Output of a DFT surrogate (not simulated directly).

* Rh2S3 (space group R-3), at 300 K: ML-r²SCAN phononic thermal diffusivity 7.3 mm²/s